ML estimates for materials that may not exist.

Within ML-r2SCAN+rVV10, P-62m Pd2Si(11-21) on P63/mmc YCuO2(11-22) (remark: this method failed a lab check) is found to have a work of separation W_sep of 1.6 J/m2.

A Sb atom occupying an O lattice site (Sb_O) in rhombohedral Ba3ZnPtO6 (space group R-3c) was studied in ML-HSE (remark: further charges may be stable), where its ε(0/−1) − Ev equals 2.2 eV.

a stack of two Ag3TeO3(OH) monolayers was studied in ML-r2SCAN+rVV10 (remark: this method failed a lab check), where its ideal work of separation equals 0.45 J/m2.

Within ML-r2SCAN+rVV10, non-crystalline Nb17Se30Te53 (remark: a learned potential made the glass) is found to have a formation energy of -0.2 eV atom⁻¹.

cubic Ir2Zn2(SO4)3 (space group P213) was studied in ML-HSE, where its electronic dielectric constant equals 3.4.

Within an ML model of a dielectric-dependent hybrid + SOC, KTaO3/NaTaO3 on SrGeO3(001) (remark: this method failed a lab check) is found to have a conduction band offset (NaTaO3 relative to KTaO3) of 0.5 eV.

Hf3Pd2CuAl3 (space group P-62m) was studied in ML-r²SCAN, where its G-modulus equals 69 GPa.

Within ML-r2SCAN and PBEsol+U, triclinic Cd3Cr2O9 (space group P-1) is found to have an electronic dielectric constant of 4.3.